CsAmO4 (P21/c, No. 14); ML-r2SCAN+U; cV(298 K) 0.288 J g⁻¹ K⁻¹
Zr4InGe (P1, No. 1); ML-DFT (r2SCAN); cV(298 K) 0.260 J g⁻¹ K⁻¹
Ba6ZrSe8 (Fm-3m, No. 225); ML-r2SCAN+rVV10; cV(298 K) 0.236 J g⁻¹ K⁻¹
MgTiTeO6 (P-31c, No. 163); ML-r2SCAN+U; cV(298 K) 0.546 J g⁻¹ K⁻¹
Rb4CBr6 (R-3c, No. 167); ML-r2SCAN+rVV10; cV(298 K) 0.308 J g⁻¹ K⁻¹
La2GdSbO7 (Imma, No. 74); ML-DFT (r2SCAN); cV(298 K) 0.332 J g⁻¹ K⁻¹
Ra3Nb2Ir4O18 (C2221, No. 20); ML-DFT (r2SCAN); cV(298 K) 0.276 J g⁻¹ K⁻¹
SmCoC2 (Cc); ML-DFT (r2SCAN); cV(298 K) 0.314 J g⁻¹ K⁻¹
Ac3BeBi5 (P63/mcm); ML-r2SCAN+rVV10; cV(298 K) 0.133 J g⁻¹ K⁻¹
YCuAl (Pnma, No. 62); ML-DFT (r2SCAN); cV(298 K) 0.392 J g⁻¹ K⁻¹
CaMg6VO8 (P4/mmm, No. 123); ML-r2SCAN+U; cV(298 K) 0.837 J g⁻¹ K⁻¹
BaW2 (C2/c, No. 15); ML-DFT (r2SCAN); cV(298 K) 0.143 J g⁻¹ K⁻¹
SrCrPdO6 (P312, No. 149); ML-r2SCAN+U; cV(298 K) 0.490 J g⁻¹ K⁻¹
Y6Sc4Se5O5F10 (P63/m, No. 176); ML-DFT (r2SCAN); cV(298 K) 0.466 J g⁻¹ K⁻¹
barium gallate (R3c, No. 161); ML-DFT (r2SCAN); cV(298 K) 0.403 J g⁻¹ K⁻¹
cubic Mg3B7O13Br; ML-DFT (r2SCAN); cV(298 K) 0.727 J g⁻¹ K⁻¹
HfTi2Cu2Ge2Te2O18 (C2/c); ML-DFT (r2SCAN); cV(298 K) 0.447 J g⁻¹ K⁻¹
SrCrB3O7 (Cmme, No. 67); ML-r2SCAN+U; cV(298 K) 0.601 J g⁻¹ K⁻¹
KHgF3 (Pm-3m, No. 221); ML-r2SCAN+U; cV(298 K) 0.392 J g⁻¹ K⁻¹
MgMnAg3 (Pna21, No. 33); ML-DFT (r2SCAN); cV(298 K) 0.297 J g⁻¹ K⁻¹
La4Al3B2 (P21/c); ML-DFT (r2SCAN); cV(298 K) 0.308 J g⁻¹ K⁻¹
PtBiNbO6 (P42nm, No. 102); ML-DFT (r2SCAN); cV(298 K) 0.296 J g⁻¹ K⁻¹
Na4Ga3Si3O12F (P-43n, No. 218); ML-DFT (r2SCAN); cV(298 K) 0.683 J g⁻¹ K⁻¹
dipotassium peroxide (Immm, No. 71); ML-r2SCAN+rVV10; cV(298 K) 0.800 J g⁻¹ K⁻¹
Ba2LiAuO4 (P4/mmm, No. 123); ML-DFT (r2SCAN); cV(298 K) 0.310 J g⁻¹ K⁻¹
YRhP (P-6m2, No. 187); ML-DFT (r2SCAN); cV(298 K) 0.310 J g⁻¹ K⁻¹
Au6Ge5 (C2/m, No. 12); ML-DFT (r2SCAN); cV(298 K) 0.172 J g⁻¹ K⁻¹
C18H20Br2N4O6 (P-1, No. 2); ML-r2SCAN+U; cV(298 K) 0.868 J g⁻¹ K⁻¹
Ag4MgBiSi4O12Cl (I-4, No. 82); ML-DFT (r2SCAN); cV(298 K) 0.421 J g⁻¹ K⁻¹
GaReCl3 (C2/m, No. 12); ML-r2SCAN+U+rVV10; cV(298 K) 0.321 J g⁻¹ K⁻¹
MgSrTi2O6 (R3); ML-DFT (r2SCAN); cV(298 K) 0.627 J g⁻¹ K⁻¹
Ca4GeBi (C2/c, No. 15); ML-DFT (r2SCAN); cV(298 K) 0.331 J g⁻¹ K⁻¹